| Crystal | Symmetry | Theory | Estimated E_gap [eV] |
|---|---|---|---|
| PdReN2 (palladium rhenium nitride) | P-6m2 | ML-r²SCAN | 0.00 |
| SrSn4Pb3S8 (strontium tin lead sulfide) | R-3m | ML-r²SCAN | 0.31 |
| Hg3V4O12I2 | P-1 | ML-r2SCAN+rVV10 | 1.53 |
| Ba-Ni-Co compound Ba6NiCo2 | P21/c | ML-r²SCAN | 0.00 |